About these data: all values are estimated by a machine-learned model of the named method and are neither calculated nor measured. Some random noise has been added.

This section concerns a single N interstitial at the interface of Si(110) with an overlayer of TaNi2Ga (relaxed from COD 1522471) (remark: an idealized interface), whose best-site segregation energy in ML-estimated r2SCAN is -1.0 eV.
ML-estimated r2SCAN+rVV10 relaxed work of separation (impurity left on the energetically preferred surface) for Mo(110) in contact with Mo-ended SrMoO3(001) (cubic perovskite structure) across an interface containing an amount of C equivalent to 0.33 ML (remark: this method has passed no lab check, and failed one on pairs that react): 2.3 J/m2.
Based on ML-estimated HSE06, the pair binding strength (energy by which the neutral pair lies below its separate neutral constituents) for the nearest-neighbour pair of F at an interstitial site and one Co atom in place of a host Ge atom in SiGe (F-43m) is estimated at 0.95 eV.
Using ML-estimated r2SCAN+rVV10, we find that the relaxed film-substrate work of separation for an overlayer of Cu3Au(111) on C49-type TiSi2(111) with 8.0 atoms/nm² of S at the buried interface (remark: this method has passed no lab check, and failed one on pairs that react) is 1.0 J/m2.
